These calculated values have been blurred a little, so none is exact

| crystal | space group | case | functional | binding energy of the complex formed via Zr_Hf(0) + Cu_i(+1) → Zr_Hf–Cu_i(+1) [eV] |
|---|---|---|---|---|
| monoclinic HfO2 | P21/c | Zr occupying one Hf site and the Cu interstitial side by side | approximate HSE06 | -0.11 |